La2Co2Te (space group P63/mmc) was studied in ML-DFT (r2SCAN), where its width of hyperbolic range equals 0.056 eV. YMg2Al2 (space group P6322) was studied in ML-DFT (r2SCAN), where its width of hyperbolic range equals 0.000 eV. Within ML-DFT (r2SCAN), Sc₅Se₄S (space group I4/mmm) is found to have a width of hyperbolic range of 0.207 eV. Within ML-DFT (r2SCAN), Y₁₂Co₅Bi (space group Immm) is found to have a width of hyperbolic range of 0.000 eV. Within ML-DFT (r2SCAN), MgYAl₂Ge₂ (space group P3̄m1) is found to have a width of hyperbolic range of 0.000 eV. Within ML-r2SCAN+rVV10, Ca₈Bi₃Sb₃ (space group C2) is found to have a width of hyperbolic range of 0.000 eV. IrPd₂ZnAl₂ (space group P3̄m1) was studied in ML-DFT (r2SCAN), where its width of hyperbolic range equals 0.000 eV. Within ML-DFT (r2SCAN), Ni3Ge (space group Pnma) is found to have a width of hyperbolic range of 0.000 eV. Ca₂Ir₃Pd (space group R3̄m) was studied in ML-DFT (r2SCAN), where its width of hyperbolic range equals 0.000 eV. Co₂Al (space group I4/mmm) was studied in ML-DFT (r2SCAN), where its width of hyperbolic range equals 0.000 eV. Within ML-DFT (r2SCAN), Au₅ZnP (space group P4/mmm) is found to have a width of hyperbolic range of 0.000 eV. V4GeIrRu5Au2 (space group C2/m) was studied in ML-DFT (r2SCAN), where its width of hyperbolic range equals 0.000 eV. Pt₂IrAu (space group P4/mmm) was studied in ML-DFT (r2SCAN), where its width of hyperbolic range equals 0.000 eV. Within ML-DFT (r2SCAN), SrPdSi₂ (space group R3̄m) is found to have a width of hyperbolic range of 0.000 eV. Fe3Co2Ru3 (space group Immm) was studied in ML-DFT (r2SCAN), where its width of hyperbolic range equals 0.000 eV. Within ML-DFT (r2SCAN), Hf₃Zn₃Al (space group Imm2) is found to have a width of hyperbolic range of 0.000 eV. Within ML-DFT (r2SCAN), Ti₂ZnGe₂ (space group P4/mbm) is found to have a width of hyperbolic range of 0.000 eV. Within ML-DFT (r2SCAN), RhRuTe₄ (space group P2₁/c) is found to have a width of hyperbolic range of 0.001 eV. Within ML-DFT (r2SCAN), CoIr₅Ga₄ (space group P4/mmm) is found to have a width of hyperbolic range of 0.000 eV. LaSnHg (space group P6̄2m) was studied in ML-DFT (r2SCAN), where its width of hyperbolic range equals 0.000 eV. Within ML-DFT (r2SCAN), Ca2Ir4Sn3Al (space group P-4m2) is found to have a width of hyperbolic range of 0.000 eV. Bi₂InS (space group R3̄m) was studied in ML-DFT (r2SCAN), where its width of hyperbolic range equals 0.000 eV. Lu₄SiC₃ (space group P6₃/mmc) was studied in ML-DFT (r2SCAN), where its width of hyperbolic range equals 0.490 eV. Sr₂YTeAs₂ (space group Immm) was studied in ML-DFT (r2SCAN), where its width of hyperbolic range equals 0.190 eV. TiTaNiPd (space group P4mm) was studied in ML-DFT (r2SCAN), where its width of hyperbolic range equals 0.000 eV. Y3HfIn8 (space group R3m) was studied in ML-DFT (r2SCAN), where its width of hyperbolic range equals 0.000 eV. Within ML-DFT (r2SCAN), CaLa₂PtAl₃Ge₂ (space group Amm2) is found to have a width of hyperbolic range of 0.000 eV. Within ML-DFT (r2SCAN), LaRhCu₂ (space group I4/mmm) is found to have a width of hyperbolic range of 0.000 eV. Rh₂Al₂GeSi (space group Pnma) was studied in ML-DFT (r2SCAN), where its width of hyperbolic range equals 0.000 eV. Y₃Mn₃Ga₁₅Ge₅ (space group Pm) was studied in ML-DFT (r2SCAN), where its width of hyperbolic range equals 0.000 eV. Ca₂Pt₂Ga₃As (space group Cm) was studied in ML-DFT (r2SCAN), where its width of hyperbolic range equals 0.000 eV. Within ML-DFT (r2SCAN), Ni₆Co₂Ir (space group Immm) is found to have a width of hyperbolic range of 0.000 eV.